crystal	symmetry	functional	surface energy per unit area [J/m^2]
Cu1 H2 Pd2 (114) surface	I4/mmm	ML-r2SCAN	1.1
Mg1 Pb1 Rh1 (210) surface	Pnma	ML-r2SCAN+rVV10	1.0
Co1 Te5 (10-10) surface	P-3m1	ML-r2SCAN+rVV10	0.4
Nb1 O8 Ti3 (10-1) surface	P2/m	ML-r2SCAN	0.8
Al3 Si1 Sr1 (103) surface	I4mm	ML-r2SCAN	0.7
Sc1 Te5 (001) surface	P2/m	ML-r2SCAN+rVV10	0.2
Ge2 Sb4 Sr3 (110) surface	Cc	ML-r2SCAN	0.5
Ag1 B2 I7 (201) surface	C2	ML-r2SCAN	0.1